# Neural-network predictions (not first-principles results)

Compound; Symmetry; Case; Functional; Remark; Result
La4RhAg3; Pmm2; -; ML-r2SCAN; -; plasma frequency 3.3 eV
SiAsSe3; R-3; As_Se + Se_As antisite pair, charge: 0; ML-r2SCAN+rVV10; -; energy to exchange two nearby atoms 1.5 eV
ZnDy2Se2S2; P1; at a temperature of 300 K; ML-r2SCAN+rVV10; -; isotopically pure lattice thermal conductivity 3.1 W/(m K)
KHf6(SiN2)2F21; C2/m; -; ML-r2SCANh; -; static dielectric constant 9
Fm-3m RbH (100) covered by P63/mmc MoSe2 (0001); -; -; ML-r2SCAN+rVV10; this method failed a lab check; work of separation 0.2 J/m²
crystalline Rh3Ti on amorphous ZrO2 with 7 O/nm² between them; -; -; ML-r2SCAN; a learned potential made the glass; unrelaxed work of separation 3.9 J/m²
TiPdP; Pnma; Pd_Ti + Ti_Pd antisite pair, charge: 0; ML-r2SCAN; -; energy to exchange two nearby atoms 1.5 eV
Hf2Pd2Br; P-3; -; ML-r2SCAN; -; formation energy -0.8 eV/atom